Estimated by a model fitted to DFT

compound & functional & remark & result \\
\hline
TaNi$_2$ (110) deposited on RbSmO$_2$ (10$\bar{1}$4) & estimated r2SCAN+rVV10 & this method failed a lab check: work of separation & interface separation energy 1.3 J m⁻² \\
Pb (110) deposited on AlF$_3$ (10$\bar{1}$4) & estimated r2SCAN+rVV10 & this method failed a lab check: work of separation & interface separation energy 0.3 J m⁻² \\
Pmmn Cu3Sn(001) on Fm-3m ThP(100) & estimated r2SCAN+rVV10 & - & interface separation energy 1.6 J m⁻² \\
Cu3Au(111) on RuO2(101) (rutile structure) & estimated r2SCAN+rVV10 & this method has passed no lab check, and failed one on pairs that react & work of interfacial separation per unit area 1.9 J m⁻² \\